Formula	Space group	System	Functional	Remark	Result
yttrium copper silicide (YCuSi)	P6$_{3}$/mmc, hexagonal	paired Cu-on-Si and Si-on-Cu antisites, charge: 0	ML-r²SCAN	-	energy cost of swapping two nearby atoms 1.05 eV
interface of Ga$_{0.5625}$Al$_{0.4375}$Sb with Al$_{0.5625}$In$_{0.4375}$Sb grown on InAs$_{0.4375}$Sb$_{0.5625}$(001)	-	-	ML-HSE06 with spin–orbit coupling	this method failed a lab check	ΔE$_{c}$ (In$_{0.4375}$Al$_{0.5625}$Sb relative to Al$_{0.4375}$Ga$_{0.5625}$Sb) 0.22 eV
strontium rhenium oxide (SrReO$_{3}$)	P6$_{3}$/mmc, hexagonal	-	ML-HSE06	-	predicted bandgap 2.17 eV
hafnium antimonide (Hf$_{3}$Sb$_{2}$)	Pnma, orthorhombic	(0 1 3)-oriented surface	ML-r²SCAN	-	vacuum work function 3.97 eV